Machine-learning estimates, not calculations

crystal; space group; system; theory; result
cubic yttrium sesquioxide; Ia-3, cubic; boron atom occupying an yttrium lattice site next to a lithium atom occupying an yttrium lattice site; ML-estimated HSE06; binding energy (positive if they attract) (B_Y(0) + Li_Y(-1) → B_Y–Li_Y(-1)) 0.85 eV
4H-carborundum; -; chlorine atom occupying a carbon lattice site next to nickel at an interstitial site; ML-HSE06; binding energy (positive if they attract) (Cl_C(+3) + Ni_i(0) → Cl_C–Ni_i(+3)) 0.24 eV
monoclinic hafnium(IV) oxide; P21/c, monoclinic; scandium atom occupying a hafnium lattice site next to manganese at an interstitial site; ML-HSE06; binding energy (positive if they attract) (Fermi level at mid-gap) 0.78 eV
InP (indium monophosphide); -; indium vacancy next to iron at an interstitial site; surrogate HSE06; binding energy (positive if they attract) (v_In(0) + Fe_i(+1) → v_In–Fe_i(+1)) 1.65 eV
wurtzite beryllium monoxide; P63mc, hexagonal; lutetium atom occupying a beryllium lattice site next to fluorine at an interstitial site; surrogate HSE06; binding energy (positive if they attract) (Lu_Be(-1) + F_i(-1) → Lu_Be–F_i(-2)) 2.4 eV
Si (elemental silicon); -; carbon at a substitutional site next to palladium at a substitutional site; ML-predicted HSE06; binding energy (positive if they attract) (C_Si(0) + Pd_Si(-1) → C_Si–Pd_Si(-1)) 0.52 eV
ordered Hf0.5Zr0.5O2; Pc, monoclinic; iron atom occupying a hafnium lattice site next to a zinc atom occupying a hafnium lattice site, ordered alloy structure; ML-predicted HSE06; binding energy (positive if they attract) (Fe_Hf(+1) + Zn_Hf(+2) → Fe_Hf–Zn_Hf(+3)) 0.14 eV
GaN (gallium mononitride); -; arsenic atom occupying a nitrogen lattice site next to copper at an interstitial site; ML-predicted HSE06; binding energy (positive if they attract) (between neutral defects) 0.33 eV
α-quartz silicon(IV) oxide; P3221, trigonal; carbon atom occupying an oxygen lattice site next to a gallium atom occupying an oxygen lattice site; ML-HSE06; binding energy (positive if they attract) (C_O(0) + Ga_O(-1) → C_O–Ga_O(-1)) 2.64 eV
sapphire (aluminum(III) oxide); -; calcium atom occupying an aluminum lattice site next to an iron atom occupying an aluminum lattice site; ML-predicted HSE06; binding energy (positive if they attract) (between neutral defects) 1.01 eV
monoclinic ZrO2; P21/c; Ag on Zr's site next to Mg on Zr's site; surrogate HSE06; binding energy (positive if they attract) (Ag_Zr(-3) + Mg_Zr(-2) → Ag_Zr–Mg_Zr(-5)) -0.83 eV
AlAs (aluminium arsenide); -; cadmium atom occupying an aluminum lattice site next to a magnesium atom occupying an aluminum lattice site; estimated HSE06; binding energy (positive if they attract) (Cd_Al(-1) + Mg_Al(-1) + h⁺ → Cd_Al–Mg_Al(-1)) -0.06 eV
wurtzite ZnO; P63mc; Li on Zn's site next to interstitial Na; ML-predicted HSE06; binding energy (positive if they attract) (between neutral defects) 3.22 eV
Ge (germanium); -; tellurium at a substitutional site next to vanadium at an interstitial site; ML-estimated HSE06; binding energy (positive if they attract) (between neutral defects) 0.64 eV
monoclinic gallium sesquioxide; -; indium atom occupying a gallium lattice site next to a lithium atom occupying a gallium lattice site; ML-estimated HSE06; binding energy (positive if they attract) (In_Ga(0) + Li_Ga(-1) → In_Ga–Li_Ga(-1)) 0.06 eV
zinc-blende Si0.5Ge0.5; -; nitrogen atom occupying a silicon lattice site next to lithium at an interstitial site, ordered alloy structure; surrogate HSE06; binding energy (positive if they attract) (N_Si(0) + Li_i(+1) → N_Si–Li_i(+1)) 0.27 eV
rutile titanium(IV) oxide; P42/mnm, tetragonal; chlorine atom occupying an oxygen lattice site next to the titanium vacancy; surrogate HSE06; binding energy (positive if they attract) (Cl_O(+1) + v_Ti(0) → Cl_O–v_Ti(+1)) 1.12 eV
zinc-blende GaAs; F-43m; Zr on Ga's site next to interstitial Fe; ML-estimated HSE06; binding energy (positive if they attract) (Zr_Ga(+1) + Fe_i(+1) → Zr_Ga–Fe_i(+2)) -0.2 eV
rhombohedral LaAlO3; R-3c; F on O's site next to Sc on Al's site; surrogate HSE06; binding energy (positive if they attract) (Fermi level at mid-gap) 0.15 eV
AlN (aluminium nitride); -; arsenic atom occupying a nitrogen lattice site next to a tin atom occupying an aluminum lattice site; estimated HSE06; binding energy (positive if they attract) (Fermi level at the conduction band's bottom) 0.69 eV
cubic BAs; F-43m; Nb on B's site next to Y on B's site; surrogate HSE06; binding energy (positive if they attract) (Fermi level at the conduction band's bottom) 0.2 eV
alpha-SnO; P4/nmm; K on Sn's site next to Sc on Sn's site; ML-HSE06; binding energy (positive if they attract) (between neutral defects) 0.95 eV
Cu2O; Pn-3m; Zn on Cu's site next to a vacancy of O; ML-predicted HSE06; binding energy (positive if they attract) (Zn_Cu(-1) + v_O(0) → Zn_Cu–v_O(-1)) 0.34 eV
C (carbon); Fd-3m, cubic; phosphorus at a substitutional site next to hydrogen at an interstitial site; ML-HSE06; binding energy (positive if they attract) (P_C(+1) + H_i(+1) → P_C–H_i(+2)) -1.22 eV